Estimated by a model fitted to DFT

1. W (110) [Im-3m]/Hf (0001) [P6$_3$/mmc] interface: ML-r²SCAN+rVV10 work of separation 5.06 J/m²
2. Na$_3$Sb (10-10) [P6$_3$/mmc]/GaP (110) [F-43m] interface: ML-r²SCAN+rVV10 work of separation 0.49 J/m²
3. Zn (0001) [P6$_3$/mmc]/Nb$_3$Al$_2$C (100) [P4$_1$32] interface: ML-r²SCAN+rVV10 work of separation 2.75 J/m²
4. NbPd$_3$ (001) [I4/mmm]/LaCuOSe (102) [P4/nmm] interface: ML-r²SCAN+rVV10 (remark: this method failed a lab check: work of separation) work of separation 2.31 J/m²
5. TiSi (001) [Pnma]/CoSi$_2$ (111) [Fm-3m] interface: ML-r²SCAN+rVV10 work of separation 3.57 J/m²
6. Ca (001) on a La$_2$O$_3$ (0001) (A-type sesquioxide structure) substrate: ML-r²SCAN+rVV10 (remark: this method failed a lab check: a work of adhesion's change between two substrates) work of separation 1.07 J/m²
7. SiO$_2$ (101) [P4$_1$2$_1$2]/MgCN$_2$ (01-12) [R-3m] interface: ML-r²SCAN+rVV10 work of separation 1.89 J/m²
8. Ti$_3$InN (111) [Pm-3m]/MoTe$_2$ (0001) [P6$_3$/mmc] interface: ML-r²SCAN+rVV10 (remark: this method failed a lab check: work of separation) work of separation 1.24 J/m²